Surrogate-model predictions

Q: What does ML-DFT-HSE06 give for the I<sub>O</sub>–La<sub>Hf</sub> center in monoclinic HfO<sub>2</sub> (remark: shallow levels aren't counted)?
A: The transition level above valence band (+6/+4) is 0.38 eV.